# Values estimated by a neural network for real and hypothetical materials (not first-principles results)

Within ML-r²SCAN+rVV10, Li2SnBr4 in C2/m, No. 12 is found to have a formation energy of -1.3 eV per atom. InCr2Al2C in P4/mmm was studied in ML-r²SCAN+rVV10, where its formation energy equals 0.0 eV per atom. Within ML-DFT-r2SCAN, NaZn2Te3 in R3m, No. 160 is found to have a formation energy of -0.6 eV per atom. EuNi4Ge12 in Im-3, No. 204 was studied in ML-DFT-r2SCAN, where its formation energy equals -0.2 eV per atom. Within ML-r²SCAN+rVV10, AlSO2Cl3 in Pnnm is found to have a formation energy of -1.6 eV per atom. Within ML-DFT-r2SCAN, Hf3Ru2 in Ibam, No. 72 is found to have a formation energy of -0.6 eV per atom. Within ML-DFT-r2SCAN, NdAgNi2F8 in I4/mmm, No. 139 is found to have a formation energy of -2.7 eV per atom. Within ML-r²SCAN+rVV10, BiMo2O7 in P21/m, No. 11 is found to have a formation energy of -1.9 eV per atom. Mg2WC in P63/mmc, No. 194 was studied in ML-DFT-r2SCAN, where its formation energy equals 0.0 eV per atom. Within ML-DFT-r2SCAN, RhZnAl2 in R3m, No. 160 is found to have a formation energy of -0.6 eV per atom. LaFRh in C2/m was studied in ML-r²SCAN+rVV10, where its formation energy equals -2.4 eV per atom. CaLaSc2Ta4O12 in Pmmm, No. 47 was studied in ML-DFT-r2SCAN, where its formation energy equals -3.2 eV per atom.